A fitted model's guesses for materials that may not exist (not calculations)

Q: What does ML-r2SCAN+rVV10 give for a-Al$_{34.5}$Ba$_{4.3}$Mg$_{4.3}$O$_{50.1}$N$_{6.8}$ (remark: a learned potential made the glass)?
A: The ΔE$_f$ is -2.96 eV/atom.

Task: estimate the ML-r2SCAN+rVV10 result for a-Al$_{24.5}$Nb$_{9.7}$La$_{1.8}$O$_{63.9}$ (remark: a learned potential made the glass).
Answer: ΔE$_f$ -3.14 eV/atom

Task: estimate the ML-r2SCAN+rVV10 result for amorphous In64Sb21Al9Sn6 oxide (remark: a learned potential made the glass).
Answer: ΔE$_f$ -1.88 eV/atom

Task: estimate the ML-r2SCAN+rVV10 result for a-W$_{11.1}$Zn$_{10.8}$Sn$_{8.8}$Ga$_3$O$_{66.3}$ (remark: a learned potential made the glass).
Answer: ΔE$_f$ -1.95 eV/atom